# Output of a DFT surrogate for known or invented materials (not first-principles results)

The (10-11) surface of LuNb2N3 (space group R-3m) was studied in ML-DFT (r2SCAN), where its work function equals 3.10 eV.
Within ML-DFT (r2SCAN), Ga2Fe4CoSi2Pt9 (space group P3m1) is found to have a formation energy of -0.44 eV/atom.
A (0001)-oriented surface of YOs3C2 (space group P6/mmm) was studied in ML-DFT (r2SCAN), where its surface energy equals 2.63 J/m2.
Within ML-hybrid DFT (HSE06), BaSr2(AsO4)2 (space group R-3m) is found to have an electronic permittivity of 3.13.
A (102)-oriented surface of Dy6Zr3Ag2Bi10S31 (space group Pnma) was studied in ML-DFT (r2SCAN), where its surface energy equals 0.52 J/m2.
A (0001)-oriented surface of NaHoS2 (space group R-3m) (from the bulk band edges) was studied in ML-hybrid DFT (HSE06) (remark: 4f levels left out), where its ionization energy equals 3.74 eV.
Cu2TiTe4 (space group P-3m1) was studied in ML-r2SCAN+rVV10, where its shear modulus equals 14.0 GPa.
Within ML-hybrid DFT (HSE06), Ba2ScS4 (space group P-4) is found to have a predicted band gap of 0.30 eV.
A (001)-oriented surface of Sc3B4 (space group Immm) was studied in ML-RPBE, where its adsorption energy of O by RPBE equals -2.74 eV.
GeS2 (space group P63mc) was studied in ML-r2SCAN+rVV10 (remark: without LO-TO splitting), where its highest zone-center phonon frequency equals 399 cm-1.
MgSbF5 (space group P-1) was studied in ML-r2SCAN and r2SCAN+rVV10, where its static dielectric constant equals 8.8.
Within ML-DFT (r2SCAN), a neutral Sr monovacancy (V_{Sr}) in SrSnSi3O9 (space group P-6c2) (Sr-rich) is found to have a formation energy of 11.85 eV.